Estimates, from a fitted model

# ML-estimated Knoop hardness [gigapascals]; ML-estimated linear thermal expansion coefficient [ppm/°C]; ML-estimated room-temperature thermal conductivity [W/(cm K)]; ML-estimated θ_D [K]
Na0.3Ba0.7Pb3 = 0.9, 22.9, 0.093, 126
TbPr2Mg17BPd3 = 3.1, 18.0, 0.189, 306
LiGaCO4 = 4.7, 14.6, 0.0268, 482
PrCe2 = 0.42, 7.4, 0.076, 136
Pr5B6Ir19 = 8, 7.5, 0.134, 274
As2SC = 1.7, 20.7, 0.056, 176
SbH6NO4 = 0.77, 25.5, 0.0094, 299
Zr0.97V0.03C = 26, 7.3, 0.290, 695